Estimated by a model fitted to DFT

estimated HSE06 predicts that the vacancy–Na complex (V_Ga–Na_Ga) in GaAs has an association energy for Fermi energy at mid-gap (positive if bound) of 0.18 eV.